{"compound": "tetragonal CuAlS2(101) contacted by fcc Cu(100)", "method": "ML-r²SCAN+rVV10 with HSE06 band edges", "remark": "this method failed a lab check", "electron barrier [eV]": 1.71}
{"compound": "rhombohedral InSe(0001) contacted by CsCl-type NdHg(100), lattice match 2", "method": "ML-r²SCAN+rVV10 with HSE06 band edges", "remark": "this method failed a lab check; 4f levels left out", "electron barrier [eV]": 0.67}
{"compound": "Fm-3m Al(100) on P21/c Pb2O3(10-1)", "method": "ML-r²SCAN+rVV10 with HSE06 band edges", "remark": "this method failed a lab check", "electron barrier [eV]": 0.18}
{"compound": "cubic Li2Te(111) contacted by fluorite-type NiSi2(110)", "method": "ML-r²SCAN+rVV10 with HSE06 band edges", "remark": "this method failed a lab check", "electron barrier [eV]": 2.22}
{"compound": "wurtz-stannite Cu2CdSiSe4(010) contacted by hexagonal Tc(0001)", "method": "ML-r²SCAN+rVV10 with HSE06 band edges", "remark": "this method failed a lab check", "electron barrier [eV]": 0.47}
{"compound": "cubic KCl(100) contacted by cubic VH2(111)", "method": "ML-r²SCAN+rVV10 with HSE06 band edges", "remark": "this method failed a lab check", "electron barrier [eV]": 2.93}
{"compound": "hexagonal AlN(0001)A contacted by fcc Ag(100)", "method": "ML-r²SCAN+rVV10 with HSE06 band edges", "remark": "this method failed a lab check", "electron barrier [eV]": 2.83}
{"compound": "Fm-3m ErAs(100) on P4/nmm BiOCl(001)", "method": "ML-r²SCAN+rVV10 with HSE06 band edges", "remark": "this method failed a lab check; 4f levels left out", "electron barrier [eV]": -0.35}
{"compound": "P4/mmm MnIr(112) on Fm-3m RbF(100)", "method": "ML-r²SCAN+rVV10 with HSE06 band edges", "remark": "this method failed a lab check", "electron barrier [eV]": 1.66}
{"compound": "tetragonal Cu2HgSiTe4(001) contacted by cubic VH2(111)", "method": "ML-r²SCAN+rVV10 with HSE06 band edges", "remark": "this method failed a lab check", "electron barrier [eV]": 0.22}
{"compound": "R-3 Pd20Te7(01-12) on F-43m GaP(110)", "method": "ML-r²SCAN+rVV10 with HSE06 band edges", "remark": "this method failed a lab check", "electron barrier [eV]": 1.33}
{"compound": "Fm-3m YP(100) on Fm-3m GeTe(100)", "method": "ML-r²SCAN+rVV10 with HSE06 band edges", "remark": "this method failed a lab check", "electron barrier [eV]": 0.53}
{"compound": "monoclinic PbTi3O7(100) contacted by cubic Ir(110)", "method": "ML-r²SCAN+rVV10 with HSE06 band edges", "remark": "this method failed a lab check", "electron barrier [eV]": 0.94}
{"compound": "cubic BaO(100) contacted by L12 ScRh3(100)", "method": "ML-r²SCAN+rVV10 with HSE06 band edges", "remark": "this method failed a lab check", "electron barrier [eV]": 0.47}
{"compound": "Fm-3m Pd(111) on Fm-3m SrO(100)", "method": "ML-r²SCAN+rVV10 with HSE06 band edges", "remark": "this method failed a lab check", "electron barrier [eV]": 2.69}
{"compound": "chalcopyrite CuInTe2(001) contacted by hexagonal Mg(10-11)", "method": "ML-r²SCAN+rVV10 with HSE06 band edges", "remark": "this method failed a lab check", "electron barrier [eV]": 0.42}
{"compound": "orthorhombic MgSiN2(010) contacted by tetragonal NbP(001)", "method": "ML-r²SCAN+rVV10 with HSE06 band edges", "remark": "this method failed a lab check", "electron barrier [eV]": 2.70}
{"compound": "rhombohedral Sb2TeSe2(0001) contacted by orthorhombic CuTe(001)", "method": "ML-r²SCAN+rVV10 with HSE06 band edges", "remark": "this method failed a lab check", "electron barrier [eV]": 0.16}
{"compound": "Pm-3m YbIn(110) on R-3m Sb2Te3(0001)", "method": "ML-r²SCAN+rVV10 with HSE06 band edges", "remark": "this method failed a lab check", "electron barrier [eV]": -0.29}
{"compound": "P6/mmm YSi2(10-11) on P63/mmc LiNbO2(0001)", "method": "ML-r²SCAN+rVV10 with HSE06 band edges", "remark": "this method failed a lab check", "electron barrier [eV]": 2.24}
{"compound": "Fm-3m TiN(100) on Pnma Ca3AsN(001), fit 2", "method": "ML-r²SCAN+rVV10 with HSE06 band edges", "remark": "this method failed a lab check", "electron barrier [eV]": 1.16}
{"compound": "cubic NaCl(100) contacted by hexagonal Ti2AlC(0001)", "method": "ML-r²SCAN+rVV10 with HSE06 band edges", "remark": "this method failed a lab check", "electron barrier [eV]": 0.78}
{"compound": "P63/mmc C(0001) on Fm-3m SrTe(100)", "method": "ML-r²SCAN+rVV10 with HSE06 band edges", "remark": "this method failed a lab check", "electron barrier [eV]": 1.96}
{"compound": "I41/amd Mo2N(001) on Fd-3m C(111)", "method": "ML-r²SCAN+rVV10 with HSE06 band edges", "remark": "this method failed a lab check", "electron barrier [eV]": 4.39}